Estimates, from a fitted model

# ML-estimated fundamental gap [eV]; ML-estimated volume per atom V₀ [Å³]; ML-estimated Debye θ [K]; ML-estimated high-frequency relative permittivity
GeHfS₄ 2.30, 22, 260, 6.6
Rb₂Mn₂Cr₃O₁₂ 1.16, 15.9, 288, 4.24
Ba₂AuC₃ 2.11, 25, 192, 5.5
Cd₁.₉₈K₂Pb₀.₀₂Te₃ 1.99, 35, 144, 5.9
EuPO₃ 2.71, 14.9, 355, 3.09
InP0.82Sb0.18 0.93, 27, 271, 10.7
RbNdLi₂SiS₅ 3.49, 23, 286, 4.54
CeMnTa₀.₁₅P₀.₈₅O 0.53, 16.8, 308, 8.9
LuGa3B4S12 2.97, 19.5, 304, 5.3
Tb4Si3O12 6.74, 12.7, 472, 3.26
Sn0.78Ba0.22S 1.67, 26, 215, 9.6
CsRb(PS₄)₂ 3.01, 28, 176, 3.93
K₅GeAs₃ 1.08, 32, 195, 6.1
Y₀.₈Sm₀.₂O₂ 4.80, 13.3, 465, 3.83
H₃CSeCl₃ 3.80, 17.8, 180, 3.19
Li₀.₈₄Na₀.₁₆AsSe₂ 1.38, 23, 209, 8.5
Cs₃Cl₅B₄ (P2₁/c, No. 14) 4.35, 28, 159, 2.78
Mg₀.₉₆Mn₀.₀₄S₂Rb₂ 3.38, 30, 208, 3.33
C2/m LaTl2As2Se7 1.32, 28, 155, 9.1
KCl0.95I0.05 7.88, 32, 218, 2.21
Cu₀.₄Ag₀.₆I 2.86, 31, 124, 4.52
Cu₂.₀₉Zn₁.₀₄₉₄Cd₀.₀₁₀₆Ge₀.₉₅Se₄ 1.37, 22, 266, 8.8
Cs₃V₂AsS₁₁ (Cc, No. 9) 1.63, 28, 177, 4.76
RbGaSe₂ 2.71, 30, 174, 4.47
DyHO₁₂P₄ 7.76, 12.6, 414, 2.57
Sc0.04Fe1.96O3 2.15, 10.1, 584, 6.7
Tl₃SnCl₅ 3.12, 30, 135, 4.78
SmSc₀.₅Ga₀.₅O₃ 5.19, 12.3, 487, 4.20
SOsN₂O₆ 2.33, 14.4, 233, 3.46
Tb₂Hf₃S₉ 1.44, 21, 275, 7.7
Al₄SnSe₇ 2.94, 26, 228, 5.9
YFeBiClO₄ 1.78, 15.1, 309, 5.0